Surrogate-model predictions

diamond-cubic silicon, diffusion of interstitial germanium, q = +1; ML-predicted DFT (r2SCAN); migration barrier 0.88 eV
Y2O3 (Ia-3), N migration by the interstitial mechanism, bixbyite, charge +3; ML-DFT (r2SCAN); migration barrier 1.1 eV
bixbyite indium(III) oxide (Ia-3, No. 206), vacancy on the indium sublattice adjacent to a carbon interstitial defect; ML-predicted hybrid DFT (HSE06) (remark: shallow levels aren't counted); transition level above valence band (+1/-1) 2.21 eV
zircon-type hafnium orthosilicate, carbon-on-silicon substitution adjacent to an oxygen-on-hafnium antisite defect; surrogate hybrid DFT (HSE06) (remark: shallow levels aren't counted); transition level above valence band (0/-1) 3.48 eV
cubic scandia (Ia-3, No. 206), hydrogen interstitial defect adjacent to a potassium interstitial defect; surrogate hybrid DFT (HSE06); binding energy (positive if they attract) (between neutral defects) 3.94 eV
θ-aluminum oxide (C2/m, No. 12), titanium-on-aluminum substitution adjacent to a nickel interstitial defect; ML-predicted hybrid DFT (HSE06); binding energy (positive if they attract) (Fermi level at the conduction band's bottom) 0.72 eV
α-SnO (P4/nmm), Te on O's site next to a vacancy of O; estimated hybrid DFT (HSE06); binding energy (positive if they attract) (Fermi level at the conduction band's bottom) 0.6 eV
MgO (Fm-3m), vacancy of Mg next to interstitial Fe; ML-predicted hybrid DFT (HSE06); binding energy (positive if they attract) (v_Mg(-1) + Fe_i(+3) → v_Mg–Fe_i(+2)) 3.64 eV
alpha-quartz germania (P3_121, No. 152), calcium-on-germanium substitution adjacent to a silicon-on-germanium substitution; surrogate hybrid DFT (HSE06) (remark: shallow levels aren't counted); transition level above valence band (+2/+1) 0.6 eV
polar orthorhombic hafnia (Pca2_1, No. 29), carbon-on-oxygen substitution adjacent to a tungsten-on-hafnium substitution; ML-estimated hybrid DFT (HSE06); binding energy (positive if they attract) (between neutral defects) 3.14 eV
cubic boron arsenide (F-43m, No. 216), aluminum-on-boron substitution adjacent to a manganese-on-boron substitution; ML-hybrid DFT (HSE06); binding energy (positive if they attract) (Al_B(0) + Mn_B(0) → Al_B–Mn_B(0)) 0.01 eV
rhombohedral lithium tantalate, diffusion of interstitial arsenic, q = +3; surrogate hybrid DFT (HSE06); migration barrier 1.9 eV